Task: estimate the ML-DFT-r2SCAN result for a film of AgIn on a-ZrO2 (remark: a learned potential made the glass; this method failed a lab check).
Answer: metal gate effective work function 3.98 eV

Q: What does ML-DFT-r2SCAN give for a film of GaIn on a-Al2O3, with 4.5 interfacial O atoms per nm² (remark: a learned potential made the glass; this method failed a lab check)?
A: The metal gate effective work function is 4.70 eV.

Q: What does ML-DFT-r2SCAN give for a film of Ti on a-ZrO2, with 4.5 interfacial O atoms per nm² (remark: a learned potential made the glass; this method failed a lab check)?
A: The metal gate effective work function is 3.61 eV.

Task: estimate the ML-DFT-r2SCAN result for a film of BaTa on a-Al2O3 (remark: a learned potential made the glass; this method failed a lab check).
Answer: metal gate effective work function 3.23 eV

Q: What does ML-DFT-r2SCAN give for a film of Ta3Nb on a-Al2O3 (remark: a learned potential made the glass; this method failed a lab check)?
A: The metal gate effective work function is 3.86 eV.

Task: estimate the ML-DFT-r2SCAN result for a film of crystalline TiPdN2 on a-Al2O3 (remark: a learned potential made the glass; this method failed a lab check).
Answer: metal gate effective work function 4.08 eV

Task: estimate the ML-DFT-r2SCAN result for a film of crystalline Re3Cr on a-HfO2, with 4.5 interfacial O atoms per nm² (remark: a learned potential made the glass; this method failed a lab check).
Answer: metal gate effective work function 4.54 eV

Task: estimate the ML-DFT-r2SCAN result for crystalline Ta3NbC4 on amorphous Al2O3 (remark: a learned potential made the glass; this method failed a lab check).
Answer: metal gate effective work function 3.88 eV